Estimated by a model fitted to DFT

formula & theory & remark & work of separation W$_{sep}$ [J m⁻²] \\
\hline
La(001) on LaScO3(100) (orthorhombic perovskite structure) & ML-estimated r²SCAN+rVV10 & this method failed a lab check: a work of adhesion's change between two substrates & 1.37 \\
LaTe(100) [Fm-3m]/CaCd$_2$As$_2$(0001) [P-3m1] junction & ML-estimated r²SCAN+rVV10 & this method failed a lab check: work of separation & 0.75 \\
Ti$_5$Se$_4$(110) [I4/m]/CdSe(10-10) [P6$_3$mc] junction & ML-estimated r²SCAN+rVV10 & this method failed a lab check: work of separation & 0.57 \\
WC(11-20) [P-6m2]/SrPd$_2$(100) [Fd-3m] junction & ML-estimated r²SCAN+rVV10 & - & 2.86 \\
P63/mmc Mg(10-11) on P-3m1 Sb2Te(0001) & ML-estimated r²SCAN+rVV10 & - & 0.73 \\
Ta$_5$N$_6$(0001) [P6$_3$/mcm]/Pt$_2$B(0001) [P6$_3$/mmc] junction & ML-estimated r²SCAN+rVV10 & - & 3.65 \\
R-3c Ni3C(01-12) on P-3m1 Ag2BaS2(0001) & ML-estimated r²SCAN+rVV10 & this method failed a lab check: work of separation & 2.13 \\
Co$_2$FeAl(100) [Fm-3m]/HgF$_2$(110) [Fm-3m] junction & ML-estimated r²SCAN+rVV10 & this method failed a lab check: work of separation & 3.7 \\
CaS(100) [Fm-3m]/CaSe(100) [Fm-3m] junction & ML-estimated r²SCAN+rVV10 & - & 1.22 \\
F-43m InP(110) on R-3m KDyS2(10-14) & ML-estimated r²SCAN+rVV10 & - & 0.59 \\
Rh(111)–Ti-terminated Ti$_5$Si$_3$(0001) interface & ML-estimated r²SCAN+rVV10 & this method has passed no lab check, and failed one on pairs that react & 5.28 \\
P63/mmc Ru(0001) on Pnma LaRhO3(110) & ML-estimated r²SCAN+rVV10 & this method failed a lab check: work of separation & 2.52 \\
YNi$_2$(110) [Fd-3m]/Cu$_6$Sn$_5$(100) [C2/c] junction & ML-estimated r²SCAN+rVV10 & - & 3.01 \\
NiAl(110) on PbF2(110) (fluorite structure) & ML-estimated r²SCAN+rVV10 & this method failed a lab check: a work of adhesion's change between two substrates & 0.9 \\
MgB$_2$(0001) [P6/mmm]/Tl(10-11) [P6$_3$/mmc] junction & ML-estimated r²SCAN+rVV10 & - & 1.75 \\
Fm-3m Co2FeAl(110) on Fd-3m PrPt2(100) & ML-estimated r²SCAN+rVV10 & - & 3.39 \\
Zr$_5$Te$_6$(10-10) [P-3m1]/SrBr$_2$(100) [P4/n] junction & ML-estimated r²SCAN+rVV10 & this method failed a lab check: work of separation & 0.77 \\
TiAlN$_2$(110) [P4/mmm] [rock salt (100)]/MgS(100) [Fm-3m] junction & ML-estimated r²SCAN+rVV10 & this method failed a lab check: work of separation & 0.64 \\
P63/mmc PtSn(10-10) on Pm-3m LaMg(110) & ML-estimated r²SCAN+rVV10 & - & 2.75 \\
Cu$_2$SiSe$_3$(010) [Cc]/SrN$_2$O$_6$(110) [Pa-3] junction & ML-estimated r²SCAN+rVV10 & - & 0.24 \\
Si(110) [Fd-3m]/AlNbO$_4$(20-1) [C2/m] junction & ML-estimated r²SCAN+rVV10 & - & 0.77 \\
YSe(100) [Fm-3m]/CdGeAs$_2$(100) [I-42d] junction & ML-estimated r²SCAN+rVV10 & this method failed a lab check: work of separation & 1.25 \\
La$_2$O$_2$S(0001) [P-3m1]/Ba$_2$HfS$_4$(001) [I4/mmm] junction & ML-estimated r²SCAN+rVV10 & - & 0.68 \\
AgMg(110) on Sr-ended SrHfO3(101) (orthorhombic perovskite structure) & ML-estimated r²SCAN+rVV10 & this method failed a lab check: a work of adhesion's change between two substrates & 0.74 \\